Output of a DFT surrogate for known or invented materials:

When Zn on Sr's site in Sr9Cu2Zn4O14 (space group C2/m) is calculated with ML-r²SCAN with HSE06 band edges (remark: further charges may be stable), the (0/−1) acceptor level above the valence band is 3.4 eV.
When a Be atom occupying a B lattice site in kotoite-type Mg3(BO3)2 is calculated with ML-r²SCAN with HSE06 band edges (remark: further charges may be stable), the (0/−1) acceptor level above the valence band is 1.9 eV.
When a H interstitial in ordered LiTa0.5Nb0.5O3 (space group R3, rhombohedral) is calculated with ML-HSE06 hybrid DFT (remark: further charges may be stable), the (0/−1) acceptor level above the valence band is 4.6 eV.
When a Eu atom occupying a Bi lattice site in Bi4Nb2O11 (space group P-1, triclinic) is calculated with ML-r²SCAN with HSE06 band edges (remark: further charges may be stable), the (0/−1) acceptor level above the valence band is 2.4 eV.
We ran ML-r²SCAN with HSE06 band edges on a N atom occupying a S lattice site in BeS (space group F-43m, cubic) (remark: further charges may be stable) and found that its (0/−1) acceptor level above the valence band is 0.5 eV.
When a Ho atom occupying a Sn lattice site in ordered Sn0.5Ge0.5O2 (space group I4_1md, tetragonal) is calculated with ML-r²SCAN with HSE06 band edges (remark: further charges may be stable; 4f levels left out), the (0/−1) acceptor level above the valence band is 0.8 eV.
We ran ML-r²SCAN with HSE06 band edges on a Ga atom occupying a Sb lattice site in CaAgSb (space group Pnma, orthorhombic) (remark: further charges may be stable) and found that its (0/−1) acceptor level above the valence band is 0.0 eV.
When a Mg atom occupying an Al lattice site in ordered Ga0.5Al1.5O3 (space group P-1, triclinic) is calculated with ML-r²SCAN with HSE06 band edges (remark: further charges may be stable), the (0/−1) acceptor level above the valence band is 1.4 eV.
When a H interstitial in Ag3TaSe4 (space group P-43m, cubic) is calculated with ML-HSE06 hybrid DFT (remark: further charges may be stable), the (0/−1) acceptor level above the valence band is 1.3 eV.
We ran ML-r²SCAN with HSE06 band edges on a S atom occupying an O lattice site in Ho6Mg4Si2Pd3O20 (space group P1, triclinic) (remark: further charges may be stable; 4f levels left out) and found that its (0/−1) acceptor level above the valence band is 2.8 eV.
When a Cl atom occupying a S lattice site in Tl2GeS3 (space group Cc, monoclinic) is calculated with ML-r²SCAN with HSE06 band edges (remark: further charges may be stable), the (0/−1) acceptor level above the valence band is 1.5 eV.
We ran ML-r²SCAN with HSE06 band edges on a Mg atom occupying a Sc lattice site in Sc4In2O9 (space group P-3c1, trigonal) (remark: further charges may be stable) and found that its (0/−1) acceptor level above the valence band is 1.0 eV.